Machine-learning estimates, not calculations

Compound & Functional & Remark & Work of separation W_sep [J m-2] \\
\hline
I4/mmm Y2BiO2 (001)/Pbam Bi2Al4O9 (010) interface & surrogate r²SCAN+rVV10 & this method failed a lab check: work of separation & 1.4 \\
P-3m1 TiS2(0001) on R-3m NaYS2(10-11) & surrogate r²SCAN+rVV10 & - & 0.3 \\
C2/m tantalum diarsenide (10-1)/Fm-3m ThGe (100) interface & surrogate r²SCAN+rVV10 & - & 1.5 \\
I4/mcm Zr2Ni (101)/P6/mmm niobium diboride (10-11) interface & surrogate r²SCAN+rVV10 & - & 3.9 \\
Cmcm nickel monoboride (010)/F-43m ScNiSb (110) interface & surrogate r²SCAN+rVV10 & this method failed a lab check: work of separation & 2.3 \\
R32 trinickel diselenide (11-20)/Pm-3m cesium chloride (110) interface & surrogate r²SCAN+rVV10 & this method failed a lab check: work of separation & 1 \\
P3_221 silica (10-10)/P6_3/mmc SrIn2P2 (0001) interface & surrogate r²SCAN+rVV10 & - & 2.4 \\
R-3m antimony (0001)/I4/mcm cobalt distannide (100) interface & surrogate r²SCAN+rVV10 & - & 0.6 \\
I4/mcm ditantalum boride (101)/Pm-3m VTc (100) interface & surrogate r²SCAN+rVV10 & - & 6 \\
P6_3/mmc AlTi4N3 (0001)/I-42m Zr3GeO8 (103) interface & surrogate r²SCAN+rVV10 & this method failed a lab check: work of separation & 4 \\
Fm-3m LaMg3 (110)/I4_1/amd titanium dioxide (101) interface & surrogate r²SCAN+rVV10 & this method failed a lab check: work of separation & 1.6 \\
P-3m1 Sb2Te (0001)/Cmcm YGe3 (010) interface & surrogate r²SCAN+rVV10 & - & 1.5 \\
Im-3m tantalum (110)/Pm-3m strontium titanate (100) interface & surrogate r²SCAN+rVV10 & this method failed a lab check: work of separation & 2.9 \\
P4_2/n Hf3Ge (110)/Pm-3m potassium auride oxide (110) interface & surrogate r²SCAN+rVV10 & this method failed a lab check: work of separation & 1.9 \\
P2_13 PdGa (100)/P4/mbm Mo3B2 (100) interface & surrogate r²SCAN+rVV10 & - & 3.2 \\
P4/nmm ZrSiSe(001) on P-1 HfZrO4(001) [baddeleyite (001)] & surrogate r²SCAN+rVV10 & this method failed a lab check: work of separation & 1.3 \\